Properties predicted by machine learning for possibly hypothetical materials:

Formula & Space group & Theory & Predicted band gap [eV] \\
\hline
FeSbV4O14 & C2/m, #12 & ML-r²SCAN+U & 2.4 \\
Zr9C7N2 & P-31m, #162 & ML-DFT-r2SCAN & 0.0 \\